At the ML-r²SCAN level, Au in Ta at 550 K shows a grain boundary segregation free energy of -0.55 eV.
At the ML-r²SCAN level, Co with S in solid solution (750 K) shows a grain boundary segregation free energy of -1.03 eV.
At the ML-r²SCAN level, H in Pt at 450 K shows a grain boundary segregation free energy of -0.16 eV.
According to ML-r²SCAN, Mn in Al at 450 K has a grain boundary segregation free energy of -0.10 eV.
According to ML-r²SCAN, Mo in Ni at 600 K has a grain boundary segregation free energy of -0.28 eV.
According to ML-r²SCAN, Cu with Tc in solid solution (900 K) has a grain boundary segregation free energy of -0.29 eV.
At the ML-r²SCAN level, Co with O in solid solution (850 K) shows a grain boundary segregation free energy of -0.99 eV.
According to ML-r²SCAN, Ti with Cl in solid solution (600 K) has a grain boundary segregation free energy of -0.38 eV.
At the ML-r²SCAN level, Ni with Os in solid solution (400 K) shows a grain boundary segregation free energy of -0.17 eV.
At the ML-r²SCAN level, Al with Au in solid solution (450 K) shows a grain boundary segregation free energy of -0.46 eV.
At the ML-r²SCAN level, O in Pt at 600 K shows a grain boundary segregation free energy of -0.52 eV.
According to ML-r²SCAN, Cu with Ga in solid solution (500 K) has a grain boundary segregation free energy of -0.23 eV.
At the ML-r²SCAN level, Al with La in solid solution (700 K) shows a grain boundary segregation free energy of -1.80 eV.
According to ML-r²SCAN, Ge in W at 500 K has a grain boundary segregation free energy of -1.52 eV.
According to ML-r²SCAN, Al with In in solid solution (800 K) has a grain boundary segregation free energy of -0.50 eV.
According to ML-r²SCAN, F in Pt at 800 K has a grain boundary segregation free energy of -0.59 eV.
At the ML-r²SCAN level, Ca in Pt at 450 K shows a grain boundary segregation free energy of -0.89 eV.
At the ML-r²SCAN level, W with V in solid solution (600 K) shows a grain boundary segregation free energy of -0.18 eV.
According to ML-r²SCAN, Ru with In in solid solution (750 K) has a grain boundary segregation free energy of -0.73 eV.
According to ML-r²SCAN, W with Hg in solid solution (600 K) has a grain boundary segregation free energy of -1.77 eV.
At the ML-r²SCAN level, Cu with Au in solid solution (650 K) shows a grain boundary segregation free energy of -0.33 eV.
According to ML-r²SCAN, Cu with Se in solid solution (900 K) has a grain boundary segregation free energy of -0.78 eV.
According to ML-r²SCAN, Al with B in solid solution (450 K) has a grain boundary segregation free energy of -0.86 eV.
At the ML-r²SCAN level, F in Pt at 650 K shows a grain boundary segregation free energy of -0.62 eV.